Estimates only: a machine-learned model predicted what each named method would give, and no value below is a calculation or measurement. Some random noise has been added.

Our ML-estimated HSE06 estimate of the incremental interstitial binding energy for Au at an interstitial site trapped by the vacancy-dopant cluster B3V in Ge (remark: all defects neutral) is 4.3 eV.
Evaluating the neutral binding energy (referenced to the two isolated neutral defects, positive if pairing is favoured) for Ba substituting for Zn and Sb occupying one O site on neighbouring sites in ZnO (P63mc) with ML-estimated HSE06 gives -0.7 eV.
We consider an extra Ag atom between lattice sites trapped by a dopant-vacancy complex of composition BV in germanium, for which the ML-estimated HSE06 interstitial detachment energy (cost of moving the added interstitial far from the cluster, all species neutral) is 4.21 eV.
Checked the ML-estimated r2SCAN solute segregation energy (energy with the dopant at its preferred interface site less that with it in the semiconductor) for Sn substituting for Ge at the interface that Ge(001) forms with amorphous HfO2 (remark: an idealized interface; a learned potential made the glass) and got -0.1 eV.
The relaxed work of separation (cost per unit area of detaching the film, with the impurity on the more favourable face) obtained with ML-estimated r2SCAN for Pt(001) on scheelite-type SrMoO4(112) with 12.1 C atoms per square nanometre trapped beneath the film (remark: not checked against measurements) is 0.2 J/m².
In the case of substitutional Bi at the junction of Zr2Cu and Si(001) (remark: an idealized interface), the dopant segregation energy (best interface site relative to the semiconductor interior, negative if the interface is preferred) from ML-estimated r2SCAN is -1.9 eV.
Using ML-estimated r2SCAN+rVV10, we find that the relaxed work of separation (impurity left on the energetically preferred surface) for the Sn(100)/Hf-ended orthorhombic perovskite-type SrHfO3(101) interface after the addition of 4.5e14 atoms/cm² of C (remark: this method failed a lab check: a work of adhesion's change between two substrates) is 0.91 J/m2.
For a system consisting of Sn on the Ge sublattice at the buried interface of V3Pd-covered Ge(110) (remark: an idealized interface), the ML-estimated r2SCAN segregation energy (minimum dopant energy over interface sites minus its energy within the semiconductor) is -0.3 eV.
ML-estimated r2SCAN predicts the dopant segregation energy (positive if the dopant prefers the semiconductor interior to every interface site) for Rh on Ge(110) with the O interstitial at the interface (remark: an idealized interface) to be -0.31 eV.
Modelling the Sb-on-Ga substitution adjacent to Se occupying one As site in In0.5Ga0.5As, with In and Ga in alternate (001) planes (the real alloy is mostly random) (remark: all defects neutral) with ML-estimated HSE06, one finds that the binding energy is 0.8 eV.
If ML-estimated HSE06 is used for substitutional C on the N site as a nearest neighbour of P on the Al sublattice in wurtzite AlN, the resulting pair dissociation energy (energy needed to split the neutral pair into isolated neutral defects) is 5.4 eV.
The ML-estimated HSE06 binding energy for Sc at an interstitial site taken up by an empty Ti lattice site in TiO2 (I41/amd) (remark: all defects neutral) is 8.39 eV.
The interface segregation energy (referenced to the dopant inside the semiconductor, negative if the best interface site attracts it) obtained with ML-estimated r2SCAN for the NiGa (CsCl type)/SiGe(110) heterointerface hosting substitutional Sn (remark: an idealized interface) is 0.17 eV.
As for the interface between Na(110) and N-ended TaN(11-21) (ε-TaN structure) containing S at 6.7 atoms per nm² (remark: this method has passed no lab check, and failed one on pairs that react), the relaxed separation work with ML-estimated r2SCAN+rVV10 comes out at about 0.21 J/m2.
For the defect in germanium made by adding the C_i defect to the dopant-decorated vacancy N3V, the ML-estimated HSE06 interstitial trapping energy (energy before capture minus energy after, neutral charge states throughout) is 3.6 eV.
According to ML-estimated HSE06, the neutral-state binding energy for Mg on the Ti sublattice directly beside vanadium occupying one Ti site in anatase TiO2 equals 3.7 eV.
